Estimates for ideal, clean interfaces

monoclinic InTaO4(110)/orthorhombic Sc2S3(001) junction by surrogate r2SCAN+rVV10 => work of separation (WoS) 0.86 J/m²
Cmcm InBr(110) on P-4m2 CdZnTe2(100) [zincblende (110)] by surrogate r2SCAN+rVV10 => work of separation (WoS) 0.59 J/m²
orthorhombic LaCrO3(100)/orthorhombic Sb2S3(100) junction by surrogate r2SCAN+rVV10 => work of separation (WoS) 0.61 J/m²
Cmcm YGe3(021) on P63/mmc Sr(10-10) by surrogate r2SCAN+rVV10 => work of separation (WoS) 1.85 J/m²
P63/mmc Ti(0001) on Cmcm NbB(001) by surrogate r2SCAN+rVV10 => work of separation (WoS) 4.96 J/m²
cubic LaPd3(100)/cubic HfN(100) junction by surrogate r2SCAN+rVV10 => work of separation (WoS) 3 J/m²
hexagonal Tb(10-11)/trigonal MgCl2(0001) junction by surrogate r2SCAN+rVV10 (remark: this method failed a lab check: work of separation) => work of separation (WoS) 0.46 J/m²
orthorhombic IrGe(001)/orthorhombic HfSi(001) junction by surrogate r2SCAN+rVV10 => work of separation (WoS) 2.85 J/m²
C2/m CuAl(11-2) on Fm-3m Ir(111) by surrogate r2SCAN+rVV10 => work of separation (WoS) 4.46 J/m²
tetragonal RuO2(100)/orthorhombic Ag2SiO3(011) junction by surrogate r2SCAN+rVV10 (remark: this method failed a lab check: work of separation) => work of separation (WoS) 1.32 J/m²
Fm-3m Al(111) on Pnma BaBr2(100) by surrogate r2SCAN+rVV10 (remark: this method failed a lab check: work of separation) => work of separation (WoS) 0.29 J/m²
cubic ThTe(110)/cubic ZrRh3(111) junction by surrogate r2SCAN+rVV10 => work of separation (WoS) 3.14 J/m²
berlinite-structured GaPO4(01−12)–Ce(111) interface by surrogate r2SCAN+rVV10 (remark: this method failed a lab check: a work of adhesion's change between two substrates) => interfacial cleavage energy 2.27 J/m²
cubic ScPt(110)/cubic Fe3Al(110) junction by surrogate r2SCAN+rVV10 => work of separation (WoS) 3.22 J/m²
hexagonal ScB2(11-20)/tetragonal BaS3(100) junction by surrogate r2SCAN+rVV10 (remark: this method failed a lab check: work of separation) => work of separation (WoS) 2.56 J/m²
tetragonal CoSn2(101)/cubic LaZn(110) junction by surrogate r2SCAN+rVV10 => work of separation (WoS) 1.98 J/m²